Estimates, from a fitted model

compound | ML-estimated total thermal conductivity [W/m·K]
Er₂FeNi: 12.3
NiFeAs: 2.88
SrSb₂S₄: 0.96
Ag₂HfSeO₆: 1.24
ZnPTe3: 1.24
ZnSnP₁.₇₄As₀.₂₆: 3.68
Lu₀.₈Y₀.₂F₃: 2.84
Mo5Si1.6P1.4: 13.9
Bi3.79Se0.21S2.79: 0.65
Ga2Co: 34.8
RbLiTiF₆: 1.64
GdOSbSe₂: 1.49
AgYTiSe4: 0.65
Nb₀.₇Ta₀.₃BS₄: 3.50
SrGeP₂: 5.4
NaSm0.2Gd0.8O2: 2.63
GaTe3In: 0.93
Ti0.02Se0.98: 1.14
CsTlBr2: 0.367
LiBrO₃: 1.43
Hg4ZnAl2Te8: 0.66
Ga4SnO7: 3.78
Rh0.2Hf0.8C0.82: 14.4
LiY₀.₁₉Lu₀.₈₁F₄: 3.82
Sr₄AlFe₂N₃O₄: 3.60
K₄Ga₂PbO₆: 1.36
Mg₈Sn₃Si: 3.84
Sr0.29Cd0.71F2: 1.82
Ca₃WN₄: 5.2
Ca₃GaAs₃ (space group Pnma): 1.75
SrBe₂As₂: 8.7
PrZn₂Bi₂: 4.12